Machine-learning estimates, not calculations

Formula  Functional  Remark  Work of separation [J/m²]
Ta(110) (Im-3m)/FePt(100) (P4/mmm) junction  ML-estimated r2SCAN+rVV10  -  5.67
Pm-3m ScAl3(110) on Pnma LaInO3(001)  ML-estimated r2SCAN+rVV10  this method failed a lab check: work of separation  3.03
R-3m PtCoO2(11-20) on Fm-3m Pd(100)  ML-estimated r2SCAN+rVV10  -  2.58
Fd-3m LaRh2(100) on Pm-3m TiRe(111)  ML-estimated r2SCAN+rVV10  -  4.16
Al(100) (Fm-3m)/TiO₂(101) (P4₂/mnm) junction  ML-estimated r2SCAN+rVV10  this method failed a lab check: work of separation  1.46
I41/amd YSi2(001) on Pm-3m SrHg(100)  ML-estimated r2SCAN+rVV10  -  1.96
PtSi(011) (Pnma)/BaSiO₃(001) (P2₁2₁2₁) junction  ML-estimated r2SCAN+rVV10  this method failed a lab check: work of separation  1.45
P42/mnm V8N(100) on Fm-3m LaMg3(110)  ML-estimated r2SCAN+rVV10  -  2.98
TiH₂(101) (I4/mmm)/ZnSiAs₂(101) (I-42d) junction  ML-estimated r2SCAN+rVV10  this method failed a lab check: work of separation  0.91
Nb₅Si₃(110) (I4/mcm)/LiPd(10-10) (P-6m2) junction  ML-estimated r2SCAN+rVV10  -  3.5
LiPd(10-11) (P-6m2)/PtCoO₂(0001) (R-3m) junction  ML-estimated r2SCAN+rVV10  -  4.27
TaN(10-10) (P-6m2)/Ba₄As₂O(101) (I4/mmm) junction  ML-estimated r2SCAN+rVV10  this method failed a lab check: work of separation  0.84
Ir(111) (Fm-3m)/PdSi(101) (Pnma) junction  ML-estimated r2SCAN+rVV10  -  3.77
PtSe₂(0001) (P-3m1)/ThNi₂(0001) (P6/mmm) junction  ML-estimated r2SCAN+rVV10  -  1.9
I4/mcm TlInSe2(211) on P42/mnm GeO2(110)  ML-estimated r2SCAN+rVV10  -  0.64
Co₂FeAl(100) (Fm-3m)/RbAu(110) (Pm-3m) junction  ML-estimated r2SCAN+rVV10  this method failed a lab check: work of separation  1.43
Y₂C(0001) (R-3m)/Ti₂O(01-11) (P-3m1) junction  ML-estimated r2SCAN+rVV10  -  1.96
Pm-3m SrMg(110) on Ibam Ba2ZnAs2(110)  ML-estimated r2SCAN+rVV10  this method failed a lab check: work of separation  0.78
P4/mmm CuAu(110) on Pnma SrCaSi(001)  ML-estimated r2SCAN+rVV10  this method failed a lab check: work of separation  2.03
Pt(111) (Fm-3m)/Nb₃Pt(111) (Pm-3n) junction  ML-estimated r2SCAN+rVV10  -  5.4
Ni(111) on a rock salt-structured NbC(110) substrate  ML-estimated r2SCAN+rVV10  this method has passed no lab check, and failed one on pairs that react  4.41
Cu₃Au(100) (Pm-3m)/Ac(110) (Fm-3m) junction  ML-estimated r2SCAN+rVV10  -  2.52
Cr₂AlC(0001) (P6₃/mmc)/Cu₃Al(001) (Pmmn) junction  ML-estimated r2SCAN+rVV10  -  4.27
Er(0001) (P6₃/mmc)/Ti₃AlC(111) (Pm-3m) junction  ML-estimated r2SCAN+rVV10  -  3.74
NdTe(100) (Fm-3m)/GeO₂(100) (P4₂/mnm) junction  ML-estimated r2SCAN+rVV10  this method failed a lab check: work of separation  1.56
Er(0001) (P6₃/mmc)/SrPd₅(11-21) (P6/mmm) junction  ML-estimated r2SCAN+rVV10  -  3.9
Mo(111) (Im-3m)/TaNi₂(110) (I4/mmm) junction  ML-estimated r2SCAN+rVV10  -  4.97
I-42d ZnCN2(110) on P-3m1 MgO2H2(0001)  ML-estimated r2SCAN+rVV10  -  0.42
Fe(111) (Im-3m)/PdCoO₂(01-15) (R-3m) junction  ML-estimated r2SCAN+rVV10  -  3.63
Ca(110) (Fm-3m)/MgCu₂(110) (Fd-3m) junction  ML-estimated r2SCAN+rVV10  -  1.99
GaP(110) (F-43m)/HfSe₃(001) (P2₁/m) junction  ML-estimated r2SCAN+rVV10  -  0.35
VB₂(10-11) (P6/mmm)/SnO(001) (P4/nmm) junction  ML-estimated r2SCAN+rVV10  this method failed a lab check: work of separation  1.09